These calculated values have been blurred a little, so none is exact

Hf0.5Zr0.5O2 in hafnia's polar orthorhombic form, with Hf and Zr in alternate (001) planes, Sr_Hf substitutional defect and one Ta atom in place of a host Hf atom on neighbouring sites / approximate HSE06 (remark: Sr_Hf–Ta_Hf(-6) can rearrange into a lower defect; some electrons of Sr_Hf–Ta_Hf(-6) may be the host's own; Sr_Hf–Ta_Hf(-6) may not be converged; some electrons of Ta_Hf(-4) may be the host's own) / pair binding energy at total charge -6 -0.59 eV
monoclinic HfO2 (P21/c), Al at a site normally held by Hf directly beside an extra H atom between lattice sites / approximate HSE06 / pair binding energy for a Fermi level at the conduction band's bottom -0.11 eV
2H-MoS2, missing S atom beside a missing Mo atom / approximate HSE06 / complex binding energy with E_F at the valence band's top 1.88 eV
zinc-blende CdTe (F-43m), V_Cd-H_i pair / approximate HSE06 / binding energy (positive if they attract) (Fermi level at mid-gap) 1.28 eV
monoclinic ZrO2 (P21/c), Al_Zr-Ta_Zr pair / approximate HSE06 / binding energy associated with Al_Zr(0) + Ta_Zr(+1) → Al_Zr–Ta_Zr(+1) -0.04 eV
4H-SiC (P63mc), vacant silicon site beside a vacancy on the carbon site / approximate HSE06 (remark: v_Si can rearrange into a lower defect) / complex binding energy for total charge -1 3.94 eV
wurtzite GaN, substitutional C on the N sublattice paired with In substituting for Ga / approximate HSE06 / complex binding energy with E_F at mid-gap 0.03 eV
diamond cubic Si (Fd-3m), F_i defect next to the Zn_Si substitutional defect / approximate HSE06 / pair binding energy at total charge 0 1.34 eV
InGaZnO4 (P2/m), complex of aluminum in place of one gallium atom and substitutional aluminum on the gallium sublattice, an ordered alloy / approximate HSE06 / binding energy for E_F pinned at the valence band's top 0.06 eV
α-quartz SiO2, one Mg atom in place of a host Si atom with a single Sn atom replacing Si as its nearest neighbour / approximate HSE06 (remark: the host may rearrange around Mg_Si–Sn_Si(0); the host may rearrange around Mg_Si(0)) / complex binding energy, Mg_Si(0) + Sn_Si(0) → Mg_Si–Sn_Si(0) 1.28 eV
α-Al2O3, Ca on Al's site next to interstitial H / approximate HSE06 / binding energy of the pair in charge state 0 1.08 eV
zircon, ZrSiO4, Al at a site normally held by Si paired with Al substituting for Si at nearest-neighbour distance / approximate HSE06 / binding energy of the pair in charge state -2 -0.51 eV
β-Si3N4 (P63/m), complex of silicon replacing a nitrogen atom and silicon on the nitrogen site / approximate HSE06 (remark: Si_N–Si_N(-4) may not be converged; some electrons of Si_N–Si_N(-4) may be the host's own) / binding energy (positive if they attract) (Fermi level at the conduction band's bottom) 1.12 eV
bulk 2H-WS2, complex of Ta in place of one W atom and a missing S atom / approximate HSE06 / binding energy (positive if they attract) (between neutral defects) 0.02 eV
wurtzite AlN, single Be atom replacing Al adjacent to Be on the Al sublattice / approximate HSE06 / binding energy of the neutral pair 0.44 eV
germanium, nearest-neighbor pair of P substituting for Ge and Ga at a Ge site / approximate HSE06 / binding energy in the neutral charge state 0.94 eV
zinc-blende GaP, interstitial H next to interstitial H / approximate HSE06 / binding energy (positive if they attract) (Fermi level at the valence band's top) -0.49 eV
β-Ga2O3, complex of Al at a Ga site and a Ga vacancy / approximate HSE06 (remark: Al_Ga–v_Ga can rearrange into a lower defect; v_Ga can rearrange into a lower defect) / binding energy of the pair in charge state -1 0.03 eV
cuprite (Cu2O), Na on Cu's site next to interstitial H / approximate HSE06 (remark: Na_Cu–H_i(-1) is lower with its parts further apart; the host may rearrange around H_i(-1)) / binding energy evaluated at the conduction band's bottom 0 eV
bixbyite In2O3, Ge on In's site next to interstitial F / approximate HSE06 (remark: Ge_In–F_i can rearrange into a lower defect; F_i can rearrange into a lower defect) / binding energy in the neutral charge state 2.13 eV